Crystal & Symmetry & Method & Remark & Highest zone-center phonon [cm-1] \\
\hline
LiMn$_{4}$(PO$_{4}$)$_{3}$ & Pnma, orthorhombic & ML-r²SCAN+U & without LO-TO splitting & 1162 \\